According to ML-HSE06 with spin–orbit coupling, the Ga0.125In0.875P/In0.5Ga0.5As0.625Sb0.375 interface, (110) orientation, at the in-plane lattice constant of InP (remark: this method failed a lab check) has a valence band offset ΔEv (positive if lower in In0.5Ga0.5As0.625Sb0.375) of -0.9 eV. At the ML-HSE06 with spin–orbit coupling level, Al0.4375Ga0.5625Sb/GaAs on GaAs(001) (remark: this method failed a lab check) shows a valence band offset ΔEv (positive if lower in GaAs) of 1.0 eV. At the ML-HSE06 with spin–orbit coupling level, the GaSb0.0625As0.9375/In0.3125Ga0.6875As0.3125P0.6875 interface, (001) orientation, at the in-plane lattice constant of GaAs (remark: this method failed a lab check) shows a valence band offset ΔEv (positive if lower in In0.3125Ga0.6875As0.3125P0.6875) of 0.4 eV. At the ML-HSE06 with spin–orbit coupling level, the Ge0.84375Si0.15625/Ge interface, (001) orientation, at the in-plane lattice constant of Si0.75Ge0.25 (remark: this method failed a lab check) shows a valence band offset ΔEv (positive if lower in Ge) of -0.2 eV. At the ML-HSE06 with spin–orbit coupling level, the Zn0.3125Mg0.6875Se0.3125Te0.6875/CdTe0.6875S0.3125 interface, (001) orientation, at the in-plane lattice constant of Zn0.125Cd0.875Te (remark: this method failed a lab check) shows a valence band offset ΔEv (positive if lower in CdS0.3125Te0.6875) of -0.3 eV. According to ML-HSE06 with spin–orbit coupling, Cd0.875Mg0.125Se/In0.25Al0.75As on InP(001) (remark: this method failed a lab check) has a valence band offset ΔEv (positive if lower in In0.25Al0.75As) of -0.6 eV. According to ML-HSE06 with spin–orbit coupling, the Al0.6875In0.3125As/In0.875Al0.125As0.6875P0.3125 interface, (110) orientation, at the in-plane lattice constant of GaAs (remark: this method failed a lab check) has a valence band offset ΔEv (positive if lower in In0.875Al0.125As0.6875P0.3125) of -0.3 eV. At the ML-HSE06 with spin–orbit coupling level, In0.1875Al0.8125As0.1875Sb0.8125/AlAs on GaSb(001) (remark: this method failed a lab check) shows a valence band offset ΔEv (positive if lower in AlAs) of 0.4 eV.